Estimates for ideal, clean interfaces

1. trigonal BaSb₂O₆(101̄1) deposited on cubic K₂Pt(110): estimated r2SCAN+rVV10 W_sep 0.79 J/m²
2. hexagonal Zr₃Al₃C₅(0001) deposited on cubic LuMg(111): estimated r2SCAN+rVV10 W_sep 2.43 J/m²
3. monoclinic As₂Se₃(010) deposited on cubic SrO(100): estimated r2SCAN+rVV10 W_sep 0.4 J/m²
4. Cmcm ZrSi2(001) on I-42d CdSnAs2(110): estimated r2SCAN+rVV10 (remark: this method failed a lab check: work of separation) W_sep 1.3 J/m²
5. NiAs-type RhTe(101̄1) deposited on L12 NbIr₃(110): estimated r2SCAN+rVV10 W_sep 3.71 J/m²
6. Fm-3m Co(100) on Fm-3m HfC(100): estimated r2SCAN+rVV10 W_sep 2.99 J/m²
7. hexagonal Ru(0001) deposited on cubic ScB₁₂(111): estimated r2SCAN+rVV10 W_sep 5.82 J/m²
8. η′-Cu₆Sn₅(001) deposited on cubic PbSe(110): estimated r2SCAN+rVV10 (remark: this method failed a lab check: work of separation) W_sep 0.95 J/m²
9. MAX-phase Zr₂InN(0001) deposited on cubic ZrC(100): estimated r2SCAN+rVV10 W_sep 3.33 J/m²
10. Fm-3m NbC(100) on P63/mmc Cd(10-11): estimated r2SCAN+rVV10 W_sep 1.29 J/m²
11. Pm-3m YB6(110) on F-43m LiAlSi(100): estimated r2SCAN+rVV10 (remark: this method failed a lab check: work of separation) W_sep 2.3 J/m²
12. rhombohedral NdAlO₃(101̄4) deposited on cubic LiCl(100): estimated r2SCAN+rVV10 W_sep 0.6 J/m²
13. film of La(001) on α-cristobalite-structured SiO₂(001): estimated r2SCAN+rVV10 (remark: this method failed a lab check: a work of adhesion's change between two substrates) W_sep 2.93 J/m²
14. P63/mmc Mg(0001) on P63/mmc YSF(0001): estimated r2SCAN+rVV10 (remark: this method failed a lab check: work of separation) W_sep 0.54 J/m²
15. Fm-3m NaF(100) on Fm-3m Xe(111): estimated r2SCAN+rVV10 W_sep 0.15 J/m²
16. P4/mmm TiAl(101) on Amm2 BaTiO3(100): estimated r2SCAN+rVV10 (remark: this method failed a lab check: work of separation) W_sep 2.2 J/m²
17. Cmmm BiTi8O7(010) on I41/amd Sn(100): estimated r2SCAN+rVV10 W_sep 1.12 J/m²
18. orthorhombic Ag₃Sn(001) deposited on hexagonal LaCu₂(0001): estimated r2SCAN+rVV10 W_sep 2.03 J/m²
19. Fddd TiGe2(010) on Fd-3m Si(111): estimated r2SCAN+rVV10 (remark: this method failed a lab check: work of separation) W_sep 2.07 J/m²
20. film of La(111) on Ca-terminated CaSnO₃(010): estimated r2SCAN+rVV10 (remark: this method failed a lab check: a work of adhesion's change between two substrates) W_sep 1.46 J/m²
21. Fd-3m PrMg2(100) on Fd-3m NdMg2(100): estimated r2SCAN+rVV10 W_sep 2.26 J/m²
22. hexagonal TaB₂(0001) deposited on hcp Os(101̄0): estimated r2SCAN+rVV10 W_sep 6.63 J/m²
23. cubic Ni₃Ge(110) deposited on tetragonal ZnP₂(001): estimated r2SCAN+rVV10 (remark: this method failed a lab check: work of separation) W_sep 2.83 J/m²
24. P63/mmc Tm(10-10) on I41md TaP(101): estimated r2SCAN+rVV10 W_sep 3.97 J/m²
25. orthorhombic SrGd₂O₄(100) deposited on cubic BAs(111)A: estimated r2SCAN+rVV10 W_sep 0.73 J/m²
26. orthorhombic Zr₂Se(010) deposited on hexagonal Sc₂O₂S(0001): estimated r2SCAN+rVV10 (remark: this method failed a lab check: work of separation) W_sep 1.48 J/m²
27. Pbcn W2C(010) on Pnma Ca2Si(001): estimated r2SCAN+rVV10 (remark: this method failed a lab check: work of separation) W_sep 2.6 J/m²
28. face-centered cubic Ni(111) deposited on face-centered cubic Ag(100): estimated r2SCAN+rVV10 W_sep 2.84 J/m²
29. zinc-blende ZnTe(110) deposited on cubic CsH(110): estimated r2SCAN+rVV10 W_sep 1.01 J/m²
30. cubic RbGeI₃(110) deposited on rhombohedral BiFeO₃(112̄0): estimated r2SCAN+rVV10 W_sep 0.6 J/m²
31. tetragonal CuMnAs(001) deposited on fcc Ac(100): estimated r2SCAN+rVV10 W_sep 2.46 J/m²
32. cubic ScPt₃(100) deposited on hexagonal TiB₂(101̄2): estimated r2SCAN+rVV10 W_sep 4.67 J/m²